RbTlPtF$_{6}$ in P312, no. 149 by ML-DFT-HSE06 => estimated band gap 4.38 eV
La2Cu3Co5 in P4mm by ML-DFT-r2SCAN => resistivity ρ at 300 K 41.4 μΩ·cm
junction between GeSn (Sn content 6.25%) and zinc selenide (substrate: In$_{0.4375}$Ga$_{0.5625}$P(001)) by ML-HSE06 with spin–orbit coupling (remark: this method failed a lab check) => band offset VBM(Ge$_{0.9375}$Sn$_{0.0625}$) − VBM(ZnSe) 1.63 eV
Sr$_{3}$HfTi$_{2}$Si$_{3}$O$_{15}$ in C2/c, no. 15 by ML-PBE0 => static dielectric constant κ 26.3
junction between zinc oxide and AlGaN (Al content 31.25%) (substrate: Al$_{0.5}$Ga$_{0.5}$N(0001)) by ML-HSE06 with spin–orbit coupling (remark: this method failed a lab check) => band offset CBM(Al$_{0.3125}$Ga$_{0.6875}$N) − CBM(ZnO) 0.77 eV
junction between InGaAs (In content 50%) and InAlP (In content 56.25%) (substrate: GaAs(001)) by ML-HSE06 with spin–orbit coupling (remark: this method failed a lab check) => band offset VBM(In$_{0.5}$Ga$_{0.5}$As) − VBM(In$_{0.5625}$Al$_{0.4375}$P) 0.87 eV
Bi$_{2}$W$_{3}$O$_{10}$(TeO$_{3}$)$_{2}$ in C2/c, no. 15 by ML-DFT-HSE06 => estimated band gap 4.09 eV
Ta2Nb4AuAl in Pmmm, (102) surface by ML-DFT-r2SCAN => workfunction 4.04 eV
Al$_{2}$InGa$_{5}$O$_{12}$ in P6$_{3}$mc, no. 186, vacancy-mediated Al self-diffusion, ion charge: 3, path: the easiest by ML-r2SCAN on a learned potential's paths => E$_{m}$ 2.50 eV
RuMo2Se4 in P-1, N on Se's site by ML-DFT-HSE06 (remark: further charges may be stable) => transition level ε(0/−1) measured from the VBM 0.32 eV
R3m MoS2(0001) on P-3m1 La2O2S(0001) by ML-r2SCAN+rVV10 with HSE06 band edges => band offset VBM(MoS$_{2}$) − VBM(La$_{2}$O$_{2}$S) 0.15 eV
amorphous N70La30 oxide by ML-DFT-r2SCAN (remark: a learned potential made the glass) => ε$_{s}$ 11.4
SnP$_{2}$Se$_{3}$S$_{3}$ in R3, no. 146 by ML-r2SCAN+rVV10 => estimated band gap 1.00 eV
Li solute in Au at 600 K by ML-DFT-r2SCAN => grain boundary segregation free energy -0.08 eV
Pnnm CrB4(101) on I-42d CuGaS2(101) by ML-r2SCAN+rVV10 with HSE06 band edges (remark: this method failed a lab check) => n-type Schottky barrier 1.10 eV
MnCo2Ni2Ge2 in P213 by ML-DFT-r2SCAN => average linear thermal expansivity at T = 300 K 14.1 ppm/K